# ML estimates for real and hypothetical materials (not calculations)

According to ML-HSE06+SOC, the In0.6875Ga0.3125As0.25P0.75/GaPSb (68.75% Sb) interface, pseudomorphic on Ge(110) (remark: this method failed a lab check) has a conduction band offset of GaP0.3125Sb0.6875 with respect to In0.6875Ga0.3125As0.25P0.75 of 0.12 eV.

According to ML-r2SCAN with HSE06 band edges, an Ag-for-Ba substitution (AgBa) in Ba3BO3P (#194) (under the most favorable growth conditions for the defect) (remark: further charges may be stable) has a formation energy (EF = Eg/2) of 1.10 eV.